ML estimates.

## MnAlSi [Pnma], N on Si's site
ML-r2SCAN with HSE06 band edges results
remark: further charges may be stable
ε(+/0) − Ev: 0.56 eV